Learned estimates of DFT results for materials that may not exist (not simulated directly):

| Formula | Symmetry | System | Functional | Remark | Result |
|---|---|---|---|---|---|
| Sb3Ba on amorphous HfSiO4 | - | - | ML-r²SCAN | a learned potential made the glass; this method failed a lab check | effective work function 3.8 eV |
| Dy31SbO48 | No. 146 | - | ML-r²SCAN | without LO-TO splitting | highest phonon wavenumber at q = 0 (without LO–TO splitting) 618 cm^-1 |
| Hf2FeN2 | No. 139 | - | ML-HSE | - | estimated electronic band gap 0.0 eV |
| Pb2RbSiS4 | No. 23 | - | ML-r²SCAN | - | elastic shear modulus 10 GPa |
| ReMoCsO7 | No. 31 | - | ML-r²SCAN+U+rVV10 | - | elastic shear modulus 16 GPa |
| Au3TlS2 | No. 164 | Au and S on each other's sites, charge: 0 | ML-r²SCAN | - | close anti-site pair energy 1.8 eV |
| SrIn2P2 (0001)/Pd7Se4 (010) stack | - | - | ML-r²SCAN+rVV10 | this method failed a lab check | W_sep 2.2 J/m² |
| C4O2MoF4 | No. 15 | - | ML-r²SCAN+rVV10 | - | effective mass of a hole (m*h) 11 m_e |
| PbClF (001)/cubic SnS (100) interface | - | - | ML-r²SCAN+rVV10 with HSE06 band edges | - | valence-band offset (film minus the substrate) -3.9 eV |
| interface between Nb (110) and Re-ended ReB2 (0001) | - | - | ML-r²SCAN+rVV10 | this method failed a lab check | W_sep 5.3 J/m² |
| Nb(110) on GeO2(110) (rutile structure) | - | - | ML-r²SCAN+rVV10 with HSE06 band edges | - | n-type Schottky barrier height 0.5 eV |
| Ga4Cu4Ca3 (10-11) surface | No. 164 | - | ML-r²SCAN | - | vacuum work function 3.0 eV |
| Mg2SeS | R3m | - | ML-HSE | - | high-frequency dielectric constant 4.0 |
| Cu | Fm-3m | dilute Ba solute | ML-r²SCAN | - | enthalpy of solution from the pure element 4.3 eV |
| ZrCu4O4 | No. 181 | Cu self-interstitial | ML-r²SCAN with HSE06 band edges | further charges may be stable | (+/0) charge transition level above the VBM 1.8 eV |
| Ga2Mn3Li14S13 | No. 147 | - | ML-r²SCAN and r²SCAN+rVV10 | - | high-frequency dielectric constant 4.3 |